Learned estimates of DFT results for materials that may not exist (not simulated directly):

Calculations on Ga replacing Ge (GaGe) in GeRu (space group P2_13, no. 198) with ML-r2SCAN with HSE06 band edges (remark: further charges may be stable) yield a charge-state transition level (−1/0) referenced to the VBM of 0.0 eV.

With ML-r2SCAN+rVV10, we obtain for Al15BC8S8 (space group C2, no. 5) a hole effective mass of 1.4 mₑ.

With ML-DFT (r2SCAN), we obtain for AuNb5Pd4 (space group P2_12_12, no. 18) an enthalpy of formation of -0.3 eV atom⁻¹.

Calculations on bilayer SnS2O8 with ML-r2SCAN+rVV10 (remark: this method failed a lab check) yield a work of separation of 0.28 J/m^2.

With ML-r2SCAN+rVV10 with HSE06 band edges, we obtain for Fm-3m BaF2(110) on Fm-3m MgO(100), fit 2 a barrier height for holes going from BaF2 to MgO of -3.3 eV.

With ML-r2SCAN+rVV10, we obtain for melt-quenched amorphous Si0.82Mg0.18O1.3N0.35 (remark: a learned potential made the glass) a tensile modulus of 105 GPa.

Calculations on MgMoNi3O7 (space group Imm2, no. 44) with ML-DFT (r2SCAN) yield a static dielectric constant κ of 11.

Calculations on SrMn3S8·4H2O (space group P-1, no. 2) with ML-r2SCAN+rVV10 yield an enthalpy of formation of -1.1 eV atom⁻¹.

With ML-DFT (r2SCAN), we obtain for a (110)-oriented surface of O4PtZn2 (space group P4_122, no. 91) a surface energy γ of 1.6 J/m^2.

Calculations on the junction between InAlP (In fraction 0.6875) and In0.1875Al0.75Ga0.0625As, strained to AlAs0.9375P0.0625 (001) with ML-HSE06 + SOC (remark: this method failed a lab check) yield a barrier height for electrons going from In0.6875Al0.3125P to In0.1875Al0.75Ga0.0625As of -0.1 eV.

Calculations on K2PdO2 (space group Immm) with ML-hybrid DFT (HSE06) yield an optical permittivity ε_opt of 3.7.

Calculations on C4TaZr3 (space group Pm-3m, no. 221) with ML-DFT (r2SCAN) yield a resistivity ρ at 300 K of 20 μΩ·cm.

With an ML model of a learned potential, we obtain for melt-quenched amorphous Ga11Ge9Sb33Se47 (at.%) a density of 5.2 g/cm3.

Calculations on La16As2O16Te3Se2 (space group Immm) with ML-r2SCAN+rVV10 yield an electron effective mass m* of 0.8 mₑ.

Calculations on the (11-1) surface of C4H5N5O2 (space group P21/c) (from the bulk band edges) with ML-DFT (r2SCAN) yield a valence band maximum below the vacuum level of 6.7 eV.

Calculations on amorphous Ti64Si36 oxynitride with 21% N with ML-DFT (r2SCAN) (remark: a learned potential made the glass) yield a form. energy of -2.5 eV atom⁻¹.

Calculations on cubic FeNi3(100) on an orthorhombic LaGaO3(110) substrate with ML-r2SCAN+rVV10 (remark: this method failed a lab check) yield a work of separation of 1.8 J/m^2.

With ML-r2SCAN+U, we obtain for CoO7P2Ra (space group P-1, no. 2) a hole effective mass of 18 mₑ.

With ML-r2SCAN+rVV10 with HSE06 band edges, we obtain for a rhombohedral Bi(0001)/hexagonal InGaO3(0001) Schottky contact (remark: this method failed a lab check) a ΦBn of -0.2 eV.

With ML-DFT (r2SCAN), we obtain for TaNb5AlBiW3 (space group Pmm2) a rigidity modulus of 71 GPa.

With ML-r2SCAN+rVV10, we obtain for Au4K4P3SbSe12 (space group Pmc2_1, no. 26) an electron effective mass m* of 0.6 mₑ.

With ML-DFT (r2SCAN), we obtain for B7LaO12 (space group R-3, no. 148) an isotopically pure average lattice thermal conductivity at 300 K (r2SCAN, BTE) of 3 W/m·K.

With ML-DFT (r2SCAN), we obtain for Pt3Sr/amorphous HfO2 (remark: a learned potential made the glass) an ideal work of separation with unrelaxed surfaces of 2.2 J/m^2.

Calculations on R-3c AlF3(01-12) on Fm-3m SrS(100) with ML-r2SCAN+rVV10 with HSE06 band edges yield a barrier height for holes going from AlF3 to SrS of -6.8 eV.

Calculations on a 1T-TaSe2 contact to 1L PbI2 with ML-r2SCAN+rVV10 yield a work of separation without relaxation of 0.2 J/m^2.

With ML-DFT (r2SCAN), we obtain for Bi7ILa7O32Tb (space group P1, no. 1) (temperature: 300 K) an isotope-pure lattice thermal conductivity (LTC) of 2.9 W/m·K.

With ML-DFT (PBEsol), we obtain for a (02-21)-oriented surface of Au5Co3N5Ni6Pd6 (space group R-3m, no. 166) a surface energy γ of 1.6 J/m^2.

Calculations on BaSnO3/LaScO3 on Sr0.5Pb0.5Hf0.75Ge0.25O3(001) with an ML model of a dielectric-dependent hybrid + SOC (remark: this method failed a lab check) yield a barrier height for holes going from BaSnO3 to LaScO3 of -0.7 eV.

Calculations on Bi20Ge2Sn3Te35 (space group Pmmn, no. 59) with ML-r2SCAN+rVV10 yield a hole effective mass of 0.5 mₑ.

Calculations on MgPt3Sn (space group Cm) with ML-DFT (r2SCAN) yield a predicted Eg of 0.0 eV.

Calculations on a neutral O vacancy (VO) in AmCdO7SbTi (space group Imma, no. 74) (O-rich growth conditions) with ML-DFT (r2SCAN) yield a ΔEf of 3.3 eV.

With ML-DFT (r2SCAN), we obtain for FeGdNi (space group P-62m, no. 189) a resistivity ρ at 300 K of 65 μΩ·cm.